gallium iridium niobium oxide (Ga2IrNb3O12) (P21/c) by ML-r2SCAN+U => formation energy -2.43 eV per atom
NpTlO2F (P21/m) by ML-r2SCAN+rVV10 => formation energy -2.86 eV per atom
rubidium lithium platinum oxide (Rb3LiPtO4) (C2/c) by ML-r2SCAN meta-GGA => formation energy -1.34 eV per atom
C14H17NO3 (Cc) by ML-r2SCAN+rVV10 => formation energy -0.21 eV per atom